Estimates for ideal, clean interfaces

Ru(0001) deposited on ThRh3(110)
functional: ML-estimated r²SCAN+rVV10
work of separation W_sep: 4.43 J m⁻²

CoGa(110) deposited on Ir3Si(110)
functional: ML-estimated r²SCAN+rVV10
work of separation W_sep: 4.29 J m⁻²

Hf5Si3(0001) deposited on NiSi2(111)
functional: ML-estimated r²SCAN+rVV10
work of separation W_sep: 3.35 J m⁻²

ZnSiO3(100) deposited on rhombohedral InSe(0001)
functional: ML-estimated r²SCAN+rVV10
work of separation W_sep: 0.41 J m⁻²

P63/mmc Ru(0001) on P6/mmm NbAu2(11-20)
functional: ML-estimated r²SCAN+rVV10
work of separation W_sep: 4.39 J m⁻²

Sr(0001) deposited on MoB2(10-11)
functional: ML-estimated r²SCAN+rVV10
work of separation W_sep: 2.71 J m⁻²

La10Si8O3(10-10) deposited on Dy(10-10)
functional: ML-estimated r²SCAN+rVV10
work of separation W_sep: 1.92 J m⁻²

cubic TaN(100) deposited on Ba2SnO4(001)
functional: ML-estimated r²SCAN+rVV10
remark: this method failed a lab check: work of separation
work of separation W_sep: 0.81 J m⁻²

P63/mmc Ru(10-11) on R-3m RbLuSe2(0001)
functional: ML-estimated r²SCAN+rVV10
remark: this method failed a lab check: work of separation
work of separation W_sep: 0.48 J m⁻²

Ba2ZnSb2(110) deposited on InSe(0001) (P63/mmc)
functional: ML-estimated r²SCAN+rVV10
work of separation W_sep: 0.34 J m⁻²

HfGe2(021) deposited on ScAl3(110)
functional: ML-estimated r²SCAN+rVV10
work of separation W_sep: 2.47 J m⁻²

Fm-3m Rh(111) on I4/mmm WSi2(110)
functional: ML-estimated r²SCAN+rVV10
work of separation W_sep: 5.21 J m⁻²

Ti(0001) deposited on SrAl4O7(100)
functional: ML-estimated r²SCAN+rVV10
remark: this method failed a lab check: work of separation
work of separation W_sep: 1.64 J m⁻²

LiTl(111) deposited on OsP2(010)
functional: ML-estimated r²SCAN+rVV10
remark: this method failed a lab check: work of separation
work of separation W_sep: 1.79 J m⁻²

SrBiO3(010) deposited on CsBr(110)
functional: ML-estimated r²SCAN+rVV10
work of separation W_sep: 0.54 J m⁻²

P63/mmc PdTe(10-10) on F-43m AlAs(100)
functional: ML-estimated r²SCAN+rVV10
remark: this method failed a lab check: work of separation
work of separation W_sep: 1.52 J m⁻²

Pm-3m Ti3AlN(110) on Pm-3m Ca3BiN(110)
functional: ML-estimated r²SCAN+rVV10
remark: this method failed a lab check: work of separation
work of separation W_sep: 1.99 J m⁻²

InSe(0001) (P63/mmc) deposited on Ba3P2O8(0001)
functional: ML-estimated r²SCAN+rVV10
work of separation W_sep: 0.23 J m⁻²

ζ-Fe2N-type Mo2C(101) covered by Zr(0001)
functional: ML-estimated r²SCAN+rVV10
remark: this method has passed no lab check, and failed one on pairs that react
work of separation W_sep: 4.65 J m⁻²

Hf3AlN(021) deposited on VN(100)
functional: ML-estimated r²SCAN+rVV10
work of separation W_sep: 3.51 J m⁻²

I4/mmm MoSi2(001) on Pm-3m ZrRu(111)
functional: ML-estimated r²SCAN+rVV10
work of separation W_sep: 4.83 J m⁻²

Zr5Si3(10-10) deposited on Nb(110)
functional: ML-estimated r²SCAN+rVV10
work of separation W_sep: 4.5 J m⁻²

PtIn2(110) deposited on In(101)
functional: ML-estimated r²SCAN+rVV10
work of separation W_sep: 1.44 J m⁻²

LaMg(110) deposited on NdS2(100)
functional: ML-estimated r²SCAN+rVV10
remark: this method failed a lab check: work of separation
work of separation W_sep: 1.56 J m⁻²